{"compound": "LaBa3Sb3", "space_group": "R-3", "method": "ML-r2SCAN+rVV10", "shear modulus [GPa]": 15.8}